Estimated by a model fitted to DFT

1. I4₁md NbAs(001)/P6/mmm CoSn(202̄1): ML-estimated r2SCAN+rVV10 work of separation 3.36 J/m²
2. Fd3̄m SrPd₂(100)/Cm InGa₃N₄(010) [wurtzite (11-20)]: ML-estimated r2SCAN+rVV10 (remark: this method failed a lab check: work of separation) work of separation 2.21 J/m²
3. Fm3̄m Au(100)/R3̄m Ba₃Nb₂O₈(011̄2): ML-estimated r2SCAN+rVV10 (remark: this method failed a lab check: work of separation) work of separation 0.55 J/m²
4. Cmce KO(110)/F4̄3m GaP(110): ML-estimated r2SCAN+rVV10 work of separation 0.68 J/m²
5. P6₃/mmc Tm(0001)/P6/mmm YB₂(101̄1): ML-estimated r2SCAN+rVV10 work of separation 2.72 J/m²
6. Pm-3m SrZrO3(100) on P42/ncm AuBr(001): ML-estimated r2SCAN+rVV10 work of separation 0.35 J/m²
7. I4/mcm Zr₂Si(101)/Fm3̄m KCl(100): ML-estimated r2SCAN+rVV10 (remark: this method failed a lab check: work of separation) work of separation 0.67 J/m²
8. Im3̄m Ta(100)/I4/mmm Ca₄As₂O(103): ML-estimated r2SCAN+rVV10 (remark: this method failed a lab check: work of separation) work of separation 1.81 J/m²